Machine-learning estimates, not calculations

Crystal & Space group & System & Theory & Result \\
\hline
zinc blende ZnS & F-43m, No. 216 & diffusion of the Cu_Zn-V_Zn complex, charge state -2 & ML-DFT (r2SCAN) & migration barrier 1.28 eV \\
monoclinic hafnia & P2_1/c, No. 14 & (Cu_Hf–Hf_i) defect complex & surrogate hybrid DFT (HSE06) & pair binding energy for (Cu_Hf–Hf_i)^3- from Cu_Hf^3- + Hf_i^0 (isolated defects minus complex) 1.88 eV \\